| Compound | Functional | Remark | Electron injection barrier [eV] |
|---|---|---|---|
| P-6m2 WN(10-10) on Ia-3 Dy2O3(110) | ML-r2SCAN+rVV10 with HSE06 band edges | this method failed a lab check; 4f levels left out | 1.8 |
| Ra(110) [Im$\bar{3}$m] on a ZnSnSb$_{2}$(110) [I$\bar{4}$2d] substrate | ML-r2SCAN+rVV10 with HSE06 band edges | this method failed a lab check | 0.2 |
| P-62m TaN(11-20) on I4mm BaSrTi2O6(110) [perovskite (100)] | ML-r2SCAN+rVV10 with HSE06 band edges | this method failed a lab check | 0.7 |
| Fm-3m Au(111) on Fm-3m CaTe(100) | ML-r2SCAN+rVV10 with HSE06 band edges | this method failed a lab check | 1.0 |
| Pm-3m Ni3Si(100) on P63/mmc InGaO3(0001) | ML-r2SCAN+rVV10 with HSE06 band edges | this method failed a lab check | 0.2 |
| Co(0001) [P6$_{3}$/mmc] on a La$_{2}$Zr$_{2}$O$_{7}$(110) [Fd$\bar{3}$m] substrate | ML-r2SCAN+rVV10 with HSE06 band edges | this method failed a lab check | 2.1 |
| Fe$_{3}$C(010) [Pnma] on a Tl$_{2}$O(0001) [R$\bar{3}$m] substrate | ML-r2SCAN+rVV10 with HSE06 band edges | this method failed a lab check | -0.2 |
| TiAlN$_{2}$(001) [P4/mmm] [rock salt (100)] on a B$_{6}$As(10$\bar{1}$1) [R$\bar{3}$m] substrate | ML-r2SCAN+rVV10 with HSE06 band edges | this method failed a lab check | 1.7 |
| P-6m2 TaN(11-20) on I23 Bi12GeO20(100) | ML-r2SCAN+rVV10 with HSE06 band edges | this method failed a lab check | 0.7 |
| Sc$_{5}$Si$_{3}$(10$\bar{1}$0) [P6$_{3}$/mcm] on an YPtSb(100) [F$\bar{4}$3m] substrate | ML-r2SCAN+rVV10 with HSE06 band edges | this method failed a lab check | 0.7 |
| TiRu(110) [Pm$\bar{3}$m] on a CaAgP(10$\bar{1}$0) [P$\bar{6}$2m] substrate | ML-r2SCAN+rVV10 with HSE06 band edges | this method failed a lab check | -0.1 |
| P63/mmc Tc(10-10) on R-3m NaN3(01-12) | ML-r2SCAN+rVV10 with HSE06 band edges | this method failed a lab check | 2.2 |
| Tc(10$\bar{1}$1) [P6$_{3}$/mmc] on a ZnAs(100) [Pbca] substrate | ML-r2SCAN+rVV10 with HSE06 band edges | this method failed a lab check | 0.8 |
| Fm-3m Ca(110) on R3c Ag3AsSe3(11-20) | ML-r2SCAN+rVV10 with HSE06 band edges | this method failed a lab check | 0.5 |
| VB$_{2}$(10$\bar{1}$1) [P6/mmm] on a MgO(100) [Fm$\bar{3}$m] substrate | ML-r2SCAN+rVV10 with HSE06 band edges | this method failed a lab check | 3.6 |
| NdSe(100) [Fm$\bar{3}$m] on a CdSe(0001)A [P6$_{3}$mc] substrate | ML-r2SCAN+rVV10 with HSE06 band edges | this method failed a lab check; 4f levels left out | -0.4 |
| Cu$_{3}$Al(100) [Pmmn] on a GaP(100) [F$\bar{4}$3m] substrate | ML-r2SCAN+rVV10 with HSE06 band edges | this method failed a lab check | 1.5 |
| SiTe$_{2}$(0001) [P$\bar{3}$m1] on a BP(111)B [F$\bar{4}$3m] substrate | ML-r2SCAN+rVV10 with HSE06 band edges | this method failed a lab check | 1.2 |
| Ir(111) [Fm$\bar{3}$m] on an InSe(0001) [R3m] substrate | ML-r2SCAN+rVV10 with HSE06 band edges | this method failed a lab check | 0.1 |
| Pm-3m VTc(100) on Ima2 Ca2Al2O5(010) | ML-r2SCAN+rVV10 with HSE06 band edges | this method failed a lab check | 1.4 |
| Mo$_{2}$N(100) [I4$_{1}$/amd] on a CdSe(11$\bar{2}$0) [P6$_{3}$mc] substrate, lattice match 4 | ML-r2SCAN+rVV10 with HSE06 band edges | this method failed a lab check | -0.2 |
| Sc$_{2}$C(0001) [P$\bar{3}$m1] on a HgCdTe$_{2}$(100) [P$\bar{4}$m2] [zincblende (110)] substrate | ML-r2SCAN+rVV10 with HSE06 band edges | this method failed a lab check | -0.6 |
| ZrC(100) [Fm$\bar{3}$m] on a K$_{2}$O(110) [Fm$\bar{3}$m] substrate | ML-r2SCAN+rVV10 with HSE06 band edges | this method failed a lab check | 0.8 |
| Ta$_{2}$Se(001) [P4/nmm] on a Mg$_{2}$PN$_{3}$(100) [Cmc2$_{1}$] substrate | ML-r2SCAN+rVV10 with HSE06 band edges | this method failed a lab check | 4.2 |